These calculated values have been blurred a little, so none is exact

We ran approximate HSE06 on the Ta–Y complex (TaHf–YHf) in ferroelectric orthorhombic hafnium dioxide and found that its binding energy (positive if they attract) (Ta_Hf(+1) + Y_Hf(0) → Ta_Hf–Y_Hf(+1)) is 0.23 eV.
When Cd on Ga's site next to Mg on Ga's site in wurtzite GaN (P63mc) is calculated with approximate HSE06, the binding energy (positive if they attract) (Cd_Ga(-1) + Mg_Ga(-1) → Cd_Ga–Mg_Ga(-2)) is -0.74 eV.
When the C–Ti complex (CO–TiAl) in α-aluminium oxide is calculated with approximate HSE06 (remark: C_O–Ti_Al(+5) may not be converged; C_O(+4) may not be converged), the binding energy (positive if they attract) (C_O(+4) + Ti_Al(+1) → C_O–Ti_Al(+5)) is -1.39 eV.
We ran approximate HSE06 on the Y–vacancy complex (YHf–VO) in monoclinic ordered Hf₀.₅Zr₀.₅O₂ (Pc) (atomically ordered alloy) and found that its binding energy (positive if they attract) (Y_Hf(-1) + v_O(+2) → Y_Hf–v_O(+1)) is 0.74 eV.
We ran approximate HSE06 on Cl on C's site next to P on C's site in 4H-SiC (P63mc) and found that its binding energy (positive if they attract) (Cl_C(0) + P_C(+1) → Cl_C–P_C(+1)) is -0.29 eV.